Output of a DFT surrogate for known or invented materials (not simulated directly):

Crystal & Symmetry & Functional & Result \\
\hline
rhombohedral CaNi(CO₃)₂ & #148 & ML-r²SCAN+U and HSE06 & high-frequency relative permittivity 2.91 \\
triclinic Y₄CdCaPd₂O₁₂ & #2 & ML-r2SCAN & electronic contribution to the dielectric constant from r2SCAN 5.64 \\